README: all listed values are machine-learned estimates of what the stated method would give and should not be cited as calculations or measurements. Some random noise has been added.

Going by estimated r2SCAN+rVV10, the impurity-modified work of separation for Ag(111) on Mo5Si3(101) (W5Si3 structure) with 2/3 ML of B where the two meet (remark: this method has passed no lab check, and failed one on pairs that react) should be 2.23 J/m2.
With estimated r2SCAN+rVV10, the impurity-modified work of separation for an overlayer of Au(111) on NbC(110) (rock salt structure) with S at a dose of 5.0e14 cm^-2 at the buried interface (remark: this method has passed no lab check, and failed one on pairs that react) is about 0.93 J/m2.
Estimated r2SCAN interfacial work of separation for the Ag(001)/ZrO2(100) (polar orthorhombic hafnia structure) stack with S at a coverage of 1.08 ML between the layers (remark: not checked against measurements): 0.1 J/m2.
Our estimated r2SCAN estimate of the relaxed interfacial work of separation for the V(110)/LaInO3(100) (orthorhombic perovskite structure) boundary decorated with a sheet density of 8.5e14 B atoms per cm² (remark: not checked against measurements) is about 2.14 J/m2.
In the case of Sb(0001) deposited over 3.8 atoms of P per square nanometre on S-ended 211 MAX-type Ti2SC(0001) (remark: this method has passed no lab check, and failed one on pairs that react), the relaxed adhesion energy (work per area to split the interface, minimized over which surface keeps the impurity) from estimated r2SCAN+rVV10 is 0.44 J/m2.
In this work, the relaxed work of separation for the Mo(110)/Pd2Si(10-11) (Fe2P structure) junction incorporating 2/3 ML of O (remark: this method has passed no lab check, and failed one on pairs that react) at the estimated r2SCAN+rVV10 level is about 1.5 J/m².
Entry for V(110) on V-ended 211 MAX-type V2AlC(0001) with H at 3/4 monolayer coverage trapped beneath the film (remark: not checked against measurements): estimated r2SCAN relaxed work of separation = about 3.8 J/m².
For a layer of K(110) on a substrate of rhombohedral perovskite-type LaAlO3(11-20) with Ti at 12.4 atoms per nm² sandwiched between them (remark: not checked against measurements), we find the estimated r2SCAN relaxed interfacial work of separation to be 0.7 J/m2.
Method: estimated r2SCAN+rVV10; property: work of separation (relaxed separated slabs minus the joined interface, per unit area, with the impurity on its preferred side); structure: the In(101)/C40-type NbSi2(0001) stack with N at a coverage of 3/4 ML between the layers (remark: this method has passed no lab check, and failed one on pairs that react); value: about 0.84 J/m².
Method: estimated r2SCAN+rVV10; property: relaxed adhesion energy (work per area to split the interface, minimized over which surface keeps the impurity); structure: the Pd(001)/ZnO(10-10) (wurtzite structure) interface after the addition of a sheet density of 1.3e15 B atoms per cm² (remark: this method failed a lab check: a work of adhesion's change between two substrates); value: 2.6 J/m².
The estimated r2SCAN+rVV10 data give the interfacial work of separation for the Ni(111)/LaInO3(100) (orthorhombic perovskite structure) stack with 3.2 O atoms per square nanometre between the layers (remark: this method failed a lab check: a work of adhesion's change between two substrates) as about 1.60 J/m².
Evaluating the relaxed work of separation for a film of Cu(111) on B-ended MgB2(10-14) (aluminium diboride structure) with 1/4 ML of Cr at the interface (remark: not checked against measurements) with estimated r2SCAN gives about 2.1 J/m2.
When Si-ended CoSi(111) (FeSi structure) coated with Na(110), with C at a dose of 1.3e15 cm^-2 at the boundary (remark: this method has passed no lab check, and failed one on pairs that react) is treated with estimated r2SCAN+rVV10, the work of separation is 1.8 J/m².
The short answer is that the estimated r2SCAN+rVV10 relaxed separation energy per unit area for Au(001) in contact with Pd2Si(0001) (Fe2P structure) across an interface containing Mg at a coverage of 1.15 ML (remark: this method has passed no lab check, and failed one on pairs that react) is 2.48 J/m².
